Compound	Space group	Theory	Strongest infrared line [cm-1]
monoclinic Fe3Cd2ScO8	C2/c	ML-r²SCAN+U and HSE06	339
rhombohedral Cu2Ni2NbSc	R3m	ML-r2SCAN	263
orthorhombic AgScSrSe2S	Cmcm	ML-r²SCAN+rVV10 and r²SCAN	150
monoclinic LaBa2O3Br	P2_1/m	ML-r²SCAN+U and HSE06	234
monoclinic BeZnSiO4	Pm	ML-r2SCAN	869
C10H8AgCuN5O8	P-1	ML-r²SCAN+rVV10 and r²SCAN	2435
triclinic Ni3Ti3HfAs3O17	P1	ML-r²SCAN+U and HSE06	502
monoclinic RuNd2LiO6	P2_1/c	ML-r²SCAN and HSE06	411
triclinic Sr6Ra2Te2Se2S5	P-1	ML-r²SCAN+rVV10 and r²SCAN	194
orthorhombic Pd3K2S4	Fddd	ML-r2SCAN	288
triclinic BaK2Te5O13	P-1	ML-r²SCAN+U and HSE06	460
orthorhombic PdLi2O2	Immm	ML-r²SCAN+U	560
orthorhombic Cd10V2P3N15	Cmc2_1	ML-r2SCAN	815
monoclinic GaNi2Na3O6	C2/m	ML-r²SCAN+U and HSE06	462
BaSrO3	I4/mmm	ML-PBEsol+U	215
triclinic Cs2SiTeS2	P-1	ML-r²SCAN+rVV10 and r²SCAN	527
Na5BiSe4	P21/m	ML-r2SCAN	135
CuTi(SO4)3	R3c	ML-r2SCAN	1020
cubic ZnCs6Br8	Fm-3m	ML-r2SCAN	103
Ga2SiSe	P-1	ML-r²SCAN+rVV10 and r²SCAN	324
triclinic Rb2KAs6P3Se6	P-1	ML-r²SCAN+rVV10 and r²SCAN	393
monoclinic BaPuP2O8	C2/m	ML-r²SCAN+U and HSE06	985
Cu2P7	C2/m	ML-r2SCAN	370
rhombohedral ZnSeO3	R3m	ML-r2SCAN	661